MnAg5Au6 (Immm) | ML-r2SCAN | v_t: 1.4 km/s
SrCuP3 (I4mm) | ML-r2SCAN | reflectivity for light of wavelength 633 nm: 37 %
Er3Co2Ga9 (Immm) | ML-r2SCAN | small-sphere absorption in water over the 700–1350 nm range: 3.6 μm²/μm³
K2PuB2O7 (C2/c) | ML-r²SCAN shifted to the HSE06 gap | static index of refraction (electronic only): 1.8
Cr3(PO4)2 (chromium(II) phosphate) (P-1) | ML-r²SCAN+U | 13 component of the elastic stiffness tensor in Voigt notation: 54 GPa
Y5Sc16Te21 (C2/m) | ML-r²SCAN+rVV10 | L*: 51
Ba2LaMn3Al10Au4 (I4/mmm) | ML-r2SCAN | v_m: 2.7 km/s
YIr2Co2 (I4/mmm) | ML-r2SCAN | 66 component of the elastic stiffness tensor in Voigt notation: 75 GPa
Cu2AlSbO6 (R3) | ML-r2SCAN | largest longitudinal piezoelectric modulus d: 3 pC/N
Sr2Ho4Ti6Ga3Te18 (I4mm) | ML-r²SCAN+rVV10 (remark: 4f levels left out) | estimated band gap with SOC: 0.0 eV
BaZrV2O8 (P-3m1) | ML-r2SCAN | universal elastic anisotropy (A_U): 1.1
Cu3ZnGa3 (P4mm) | ML-r2SCAN | imaginary part of the interband dielectric function at 2 eV: 26